Machine-learning estimates, not calculations

c-Si, 1NN complex of substitutional S on the Si site with the Mn_i defect by ML-predicted HSE06 (remark: shallow levels aren't counted) → transition level above valence band (+1/0) 1.03 eV
HfZrO4 (Pc), Li_Zr substitutional defect with O at a site normally held by Hf as its nearest neighbour, an ordered alloy by ML-HSE06 (remark: shallow levels aren't counted) → transition level above valence band (0/-1) 1.41 eV
monoclinic HfO2, 1NN complex of substitutional La on the Hf site with interstitial O by ML-estimated HSE06 (remark: shallow levels aren't counted) → +2/+1 level, VBM-referenced 0.45 eV
4H-SiC (P63mc), Pd_Si-Pt_C pair by ML-estimated HSE06 (remark: shallow levels aren't counted) → energy of the +3/+2 transition above the valence band top 0.09 eV